Values estimated by a neural network for possibly hypothetical materials:

ML-r²SCAN gives rhombohedral MgTi3Rh4 intermetallic (R-3m, No. 166) an elastic shear modulus of 46.0 GPa.
ML-r²SCAN predicts that tetragonal Cs4HgGa12Sb6P4 (I-42m, No. 121) (at 300 kelvin) has an isotopically pure κph of 2.14 W m-1 K-1.
ML-HSE06 with spin–orbit coupling predicts that the junction between HgS and InP, pseudomorphic on ZnTe(001) (remark: this method failed a lab check) has a valence band step from the second layer to the first layer of -0.13 eV.
ML-r2SCAN with HSE06 band edges predicts that Zr2Rh on a ZnO(10-10) substrate (remark: this method failed a lab check) has a Schottky barrier to the conduction band of -0.25 eV.
ML-r²SCAN predicts that a (112)-oriented surface of orthorhombic Ba6Ta6Cd4Ni3Ag3N5 (Cmm2, No. 35) has a surface formation energy of 0.85 J/m2.
ML-r2SCAN with HSE06 band edges gives ZrRh3 on InP(001) (remark: this method failed a lab check) a Schottky barrier to the conduction band of 0.38 eV.
ML-r2SCAN with HSE06 band edges gives H_{i} in monoclinic Ra3HfZr2N6 (radium hafnium zirconium nitride) (C2/m, No. 12) (in the growth environment that most promotes this defect) (remark: further charges may be stable) a formation energy with the Fermi level at midgap of 0.19 eV.
ML-r2SCAN+rVV10 with HSE06 band edges predicts that Ga_{i} in tetragonal MgGa2Te4 (magnesium gallium telluride) (I-4, No. 82) (remark: further charges may be stable) has an E(+1/0) - E_VBM of 2.03 eV.
ML-r2SCAN+rVV10 gives amorphous Si0.57Al0.31B0.12O1.785 (remark: a learned potential made the glass) an E-modulus of 71 GPa.
ML-r2SCAN+rVV10 gives Te and Zn on each other's sites in Zn4TeSeS2 (P-1) (charge: 0) a site-exchange energy for two neighboring atoms of 4.92 eV.
ML-r2SCAN+U and HSE06 gives cubic Ba4YNbCr2O12 (Fm-3m, No. 225) a static εr of 48.2.
ML-r2SCAN+rVV10 predicts that monoclinic ZnInSiAs3 (Cm, No. 8) has a bulk modulus B of 71 GPa.
ML-r2SCAN+rVV10 predicts that amorphous Si53La36Zr11 oxynitride with 12% N (remark: a learned potential made the glass) has an E-modulus of 87 GPa.
ML-r2SCAN+rVV10 gives V2O5(001) on top of trigonal Si3N4(10-10) (remark: this method failed a lab check) a work of separation W_sep of 1.40 J/m2.
ML-HSE predicts that monoclinic In2SiS5 (P2_1/c, No. 14) has an estimated Eg of 2.66 eV.
ML-HSE predicts that orthorhombic Sc2WC2Br (Cmc2_1, No. 36) has an estimated Eg of 0.00 eV.